Estimated by a model fitted to DFT

Task: estimate the ML-HSE06 result for an Al-on-La substitution complexed with Cr in an interstitial position in A-lanthanum sesquioxide (remark: shallow levels aren't counted).
Answer: transition level ε(6+/4+) measured from the VBM 0.57 eV

Task: estimate the ML-estimated HSE06 result for a Fe-on-Ge substitution complexed with Fe in an interstitial position in rutile germanium(IV) oxide (remark: shallow levels aren't counted).
Answer: transition level ε(1+/0) measured from the VBM 2.42 eV

Task: estimate the estimated HSE06 result for a La-on-Ga substitution complexed with a Mg-on-Ga substitution in monoclinic indium gallium zinc oxide [#10] (ordered alloy structure) (remark: shallow levels aren't counted).
Answer: transition level ε(1+/0) measured from the VBM 0.39 eV

Task: estimate the estimated HSE06 result for a F-on-O substitution complexed with a Sb-on-Al substitution in rhombohedral lanthanum aluminium oxide [#167] (remark: shallow levels aren't counted).
Answer: transition level ε(1+/0) measured from the VBM 5.1 eV

Q: What does surrogate HSE06 give for a C-on-O substitution complexed with a Zn vacancy defect in zinc monoxide (remark: shallow levels aren't counted)?
A: The transition level ε(2+/0) measured from the VBM is 1.56 eV.

Task: estimate the ML-HSE06 result for a Sn-on-Hf substitution complexed with H in an interstitial position in monoclinic hafnium(IV) oxide [#14] (remark: shallow levels aren't counted).
Answer: transition level ε(1+/1-) measured from the VBM 3.9 eV

Task: estimate the surrogate HSE06 result for H in an interstitial position complexed with K in an interstitial position in rutile titanium(IV) oxide (remark: shallow levels aren't counted).
Answer: transition level ε(2+/1+) measured from the VBM 3.23 eV

Q: What does estimated HSE06 give for Ga on B's site next to In on B's site in BN [F-43m] (remark: shallow levels aren't counted)?
A: The transition level ε(0/1-) measured from the VBM is 5.58 eV.